At the ML-hybrid DFT (HSE06) level, the (110) surface of Th₂N₂Te in I4/mmm, no. 139 (from the bulk band edges) shows an ionization potential of 4.38 eV. According to ML-hybrid DFT (HSE06), the (10-10) surface of In2S3 in P61 (from the bulk band edges) has an ionization potential of 6.79 eV. At the ML-hybrid DFT (HSE06) level, the (110) surface of MoBa₃O₆ in C2/m, no. 12 (from the bulk band edges) shows an ionization potential of 4.36 eV. According to ML-hybrid DFT (HSE06), the (0001) surface of MgTl₂Te₂ in R3̄m, no. 166 (from the bulk band edges) has an ionization potential of 3.31 eV. According to ML-DFT (r2SCAN), the (010) surface of Bi₄O₇ in P1̄, no. 2 (from the bulk band edges) has an ionization potential of 4.95 eV. At the ML-DFT (r2SCAN) level, the (11-20) surface of Fr2K4Zn2O5 in P3m1 (from the bulk band edges) shows an ionization potential of 2.19 eV. According to ML-hybrid DFT (HSE06), the (101̄1) surface of V₂MgSe₃ in P6̄m2, no. 187 (from the bulk band edges) has an ionization potential of 4.88 eV. At the ML-hybrid DFT (HSE06) level, the (101̄4) surface of AlAgS₂ in R3̄m, no. 166 (from the bulk band edges) shows an ionization potential of 6.41 eV. At the ML-hybrid DFT (HSE06) level, the (110) surface of TaBaSbO₆ in P312, no. 149 (from the bulk band edges) shows an ionization potential of 8.08 eV. According to ML-hybrid DFT (HSE06), the (010) surface of BTaO₄ in Cmc2₁, no. 36 (from the bulk band edges) has an ionization potential of 8.66 eV. At the ML-hybrid DFT (HSE06) level, the (110) surface of CaTeON₂ in Pmc2₁, no. 26 (from the bulk band edges) shows an ionization potential of 5.87 eV. At the ML-DFT (r2SCAN) level, the (11̄0) surface of Mo₄Gd₂O₁₅ in P1̄, no. 2 (from the bulk band edges) shows an ionization potential of 7.88 eV.